Estimates, from a fitted model

Columns: ML-estimated elastic stiffness constant C11 [GPa]; ML-estimated characteristic Debye temperature [kelvin]
Fm3̄m SiPPt 275, 403
TbAl₉Fe₄Ge₆ 213, 436
Ca₂.₉₇Ni₀.₀₃Fe₁.₉₆Al₀.₀₄Si₃O₁₂ 285, 724
TlBaF3 64, 181
HoB₆ 463, 614
P4/nmm BaPdF4 68, 220
CsNi0.85O0.15Cl3 28.6, 162
Nb₃O₉Yb 261, 461
Hf2Co3As2 283, 343
Sn₃As₄ 90, 237
Cu₀.₉₆Ag₀.₀₄ 171, 334
Ga0.9Al0.1Sb 87, 273
InAlZnO₄ 279, 532
SrTiF₆ 91, 341
Br₂Eu 51, 162
K9MgIrS3F9 59, 295
La₁.₇Sr₀.₃CuO₄ 244, 420
Si3Pb5O11 73, 259
Cd2Sn 67, 176
Mo₅SiAs₂ 383, 434
Fe₈Sb 190, 358
Im3̄m Ti₀.₇V₀.₃ 139, 280
P6/mmm YbSi₂Ru₃ 294, 353
ErV₀.₃Ta₀.₇O₄ 281, 402